In0.9375Ga0.0625As/In0.5625Ga0.4375As0.8125Sb0.1875 on GaP(001) by ML-HSE06 + SOC (remark: this method failed a lab check) => VBO (In₀.₉₃₇₅Ga₀.₀₆₂₅As relative to In₀.₅₆₂₅Ga₀.₄₃₇₅As₀.₈₁₂₅Sb₀.₁₈₇₅) -0.2 eV